Ti₃InN(100) contact on ZnTe(110) / ML-r2SCAN+rVV10 with HSE06 band edges (remark: this method failed a lab check) / electron barrier: 0.88 eV